Values estimated by a neural network (not simulated directly)

compound	space group	system	theory	result
Y3ScF12	P-1	-	ML-DFT-r2SCAN	vibrational Helmholtz free energy at 200 K 38 meV atom⁻¹
Pb2PdNi17Mg15O36	C2/c, No. 15	-	ML-r2SCAN+U and HSE06	Δn 0.04
calcium rhodium ruthenium oxide CaRhRuO6	P312, No. 149	calculated at 300 K	ML-DFT-r2SCAN	median group velocity of heat-carrying phonons 3.0 km/s
rubidium lithium gadolinium bromide Rb2LiGdBr6	Fm-3m, No. 225	-	ML-r2SCAN+rVV10	density of states effective mass of holes 5 m0
SrAg5	F-43m	-	ML-DFT-r2SCAN	lightness (L*) 88
chromium bismuth bromide CrBiBr6	C2/m, No. 12	-	ML-r2SCAN+U+rVV10 shifted to the HSE06 gap	589 nm refractive index 2.4
Fr3RhO4	C2	-	ML-r2SCAN+U shifted to the HSE06 gap	direct absorption onset at α = 10 μm⁻¹ 2.4 eV
Ca6P3O2	Pnn2, No. 34	-	ML-DFT-r2SCAN	minimum unscreened plasma energy over polarizations 0.7 eV
aluminum iron cobalt silicide Al8FeCo7Si4	Pmc2_1, No. 26	-	ML-DFT-r2SCAN	lowest volume plasmon energy Ep 20 eV
Ga4SiSnTe2	C2/c, No. 15	-	ML-r2SCAN+rVV10 shifted to the HSE06 gap	long-wavelength refractive index 3.7
lanthanum beryllium chromium sulfide La3BeCrS7	P6_3, No. 173	-	ML-DFT-r2SCAN	mh* (ab plane) 1.9 m0
Zr2La6ON	Fm-3m, No. 225	-	ML-DFT-r2SCAN	ε2 at 1.5 eV excluding the intraband (Drude) term 28
B2 NdZn (111)/orthorhombic perovskite yttrium scandate (110)	-	-	ML-r2SCAN+rVV10	closest atomic contact across the interface 2.2 Å
Y-Ca-Mg compound Y3Ca12Mg	P4/mmm, No. 123	-	ML-DFT-r2SCAN	ε2 at 2 eV excluding the intraband (Drude) term 6.7
Ga-Pt-Ag compound Ga2Pt3Ag	Pmm2, No. 25	-	ML-DFT-r2SCAN	ρ 15 g cm⁻³
CdP2O2	R-3m	-	ML-r2SCAN + SOC	band gap Eg including spin-orbit coupling (r2SCAN) 1.6 eV
La-Ni-Ga compound La2NiGa3	Cm, No. 8	-	ML-DFT-r2SCAN	magnetic polarization J 0.03 T
C10H8CoBr8O2	P-1, No. 2	-	ML-r2SCAN+rVV10	ν 0.28
MnP2S8	P-1	-	ML-r2SCAN + SOC	conduction-band spin-splitting coefficient α 0.000 eV Å
magnesium niobium sulfide MgNb2S4	Cmmm, No. 65	-	ML-DFT-r2SCAN	elastic stiffness C44 41 GPa
PtIr2Mg3YCa2	Amm2, No. 38	-	ML-DFT-r2SCAN	localized surface plasmon resonance quality factor −ε1/ε2 at 633 nm 0.3
magnesium copper selenide MgCu4Se5	I-4, No. 82	-	ML-r2SCAN+rVV10 and r2SCAN	frequency of the strongest IR mode 266 1/cm
manganese technetium tungsten oxide Mn3Tc2W3O19	P4/mmm, No. 123	-	ML-r2SCAN+U	ρ0 × λ 130 ×10⁻¹⁶ Ω m²
calcium hafnium vanadium nitride Ca9HfVN9	P-1, No. 2	-	ML-DFT-r2SCAN	DOS effective mass md* of the conduction band 0.6 m0